ML-r2SCAN+rVV10 shifted to the HSE06 gap predicts that CsNaBeSn2Sb4 (P1) has a refractive index along the c axis at 589 nm of 3.9.

ML-r2SCAN shifted to the HSE06 gap predicts that K2Ag2TeS4 (Fddd) has a refractive index along the c axis at 589 nm of 2.9.

ML-r2SCAN shifted to the HSE06 gap gives triclinic CaFeVP4O14 (P1, triclinic) a refractive index along the c axis at 589 nm of 1.7.

ML-r2SCAN shifted to the HSE06 gap predicts that trigonal platinum hafnium oxide Pt2HfO6 (P-31m, trigonal) has a refractive index along the c axis at 589 nm of 2.5.

ML-r2SCAN shifted to the HSE06 gap gives tetragonal zinc tantalate (ZnTa2O6) (P42/nmc, tetragonal) a refractive index along the c axis at 589 nm of 2.3.

ML-r2SCAN+rVV10 shifted to the HSE06 gap predicts that orthorhombic zinc indium telluride (ZnIn2Te4) (Cmmm, orthorhombic) has a refractive index along the c axis at 589 nm of 3.8.

ML-r2SCAN+rVV10 shifted to the HSE06 gap predicts that CsYSnCl6 (P312) has a refractive index along the c axis at 589 nm of 1.8.

ML-r2SCAN+rVV10 shifted to the HSE06 gap predicts that tetragonal TiRb4Sb2TeS2 (P-42m, tetragonal) has a refractive index along the c axis at 589 nm of 2.8.

ML-r2SCAN+rVV10 shifted to the HSE06 gap gives monoclinic Y2BaSi2S8 (Cc, monoclinic) a refractive index along the c axis at 589 nm of 2.4.

ML-r2SCAN+rVV10 shifted to the HSE06 gap predicts that tetragonal ZrFr2I5Br (I4mm, tetragonal) has a refractive index along the c axis at 589 nm of 2.2.

ML-r2SCAN shifted to the HSE06 gap gives triclinic LaAcRb2Si8Ge2N16 (P-1, triclinic) a refractive index along the c axis at 589 nm of 2.1.

ML-r2SCAN+rVV10 shifted to the HSE06 gap gives tetragonal rubidium copper bromide Rb2CuBr4 (P4/mmm, tetragonal) a refractive index along the c axis at 589 nm of 1.7.